Estimates, from a fitted model

# ML-estimated refractive index
Ia-3d Ca2.8Sr0.2Cr2Si3O12 = 1.85
CuP$_{2}$O$_{4}$ = 1.69
CsInSnO$_{4}$ = 1.85
pyrochlore Y$_{2}$Os$_{2}$O$_{7}$ = 2.62
FeH$_{2}$InO$_{2}$F$_{3}$ = 1.62
Tl$_{2}$Ni$_{3}$H$_{8}$S$_{4}$O$_{16}$ = 1.73
Cs$_{3}$Fe$_{1.93}$Bi$_{0.07}$Cl$_{9}$ = 1.85
Fe0.4Sc1.6O3 = 2.14
H$_{16}$Ru$_{3}$C$_{6}$F$_{6}$O$_{14}$ = 1.60
K4Mg7Te7O30 = 1.74
Er$_{2}$Se$_{4}$O$_{11}$ = 1.86
Er$_{2}$S$_{5}$O$_{13}$ = 1.68
TlBO$_{3}$ = 2.08
CuCl$_{2}$H$_{12}$S$_{6}$ = 1.83
Cs2NiS2H12O14 = 1.50
Rb$_{2}$Ag$_{4}$Se$_{3}$ = 2.56
NaYVO$_{4}$(OH) = 1.84
Li$_{0.88}$Ta$_{3}$O$_{1.3}$Cl$_{2.7}$ = 2.68
ZnCr0.4Fe1.6O4 = 2.26
P6$_{3}$ Eu$_{3}$S$_{4}$O$_{12}$F = 1.75
RbIn(SO$_{4}$)$_{2}$ = 1.57
NaTi$_{2}$VCO$_{5}$ = 2.28
(NH$_{4}$)$_{2}$PtBr$_{6}$ = 1.98
Na$_{2}$BH$_{4}$S$_{4}$Cl = 1.78